Estimates, from a fitted model

For each compound: ML-estimated longitudinal sound velocity [km/s]; ML-estimated volume per atom V₀ [Å³]; ML-estimated bulk modulus K [gigapascals]; ML-estimated Debye temperature [kelvins]; ML-estimated total thermal conductivity [W/(m K)]
BaAsSeO: 3.5, 25.3, 36.2, 210, 1.37
ZrIrAl: 4.8, 17.16, 173, 270, 12.2
selenium tetrafluoride (SeF4): 2.6, 15.68, 10.8, 180, 1.28
KFC2N2: 3.5, 16.55, 12.0, 210, 1.78
Ag2CI6: 2.0, 35.0, 12.6, 94, 0.495
Sc7C10N20: 7.6, 13.72, 78, 480, 8.2
Cu0.69Cs0.31InTe2: 3.0, 32.8, 28.5, 160, 0.92
Ce0.98Bi0.02Co1.83As2: 4.8, 16.78, 91, 310, 4.47
Zn2SnGeAs4: 4.6, 23.8, 67, 300, 5.3
Cu2Ga0.17Sn0.83S3: 4.7, 20.0, 68, 290, 2.37
Na2Sr3Al2Si3O13: 6.7, 12.52, 97, 540, 1.85
Pd2.22Au1.08Sn0.56In0.14: 3.9, 16.17, 156, 220, 32.3
KSP2O8: 4.3, 13.93, 24.0, 350, 2.33
Y3H6C4O5: 5.6, 10.29, 60, 410, 2.81
LuCo0.09Ni0.91Sb: 4.5, 20.0, 106, 310, 3.09
Ca3H2S2O10: 5.7, 12.12, 57, 430, 2.36
Ba2Sc4Cr2O11: 6.9, 12.45, 146, 500, 2.82
SmInTe2O7: 4.2, 14.91, 69, 300, 1.37
LaNiN: 5.1, 16.19, 121, 310, 6.0
Y3AlCu3Ni3S12: 5.3, 18.34, 78, 330, 1.26
Dy3Co5O12: 6.6, 10.74, 196, 500, 6.1
KPrGeS4 [P21]: 3.6, 26.0, 25.8, 220, 1.11
C8Mo2Si3Zr9: 7.4, 13.92, 181, 550, 18.7
AuSbSe4 [P-1]: 2.5, 26.4, 24.8, 160, 1.30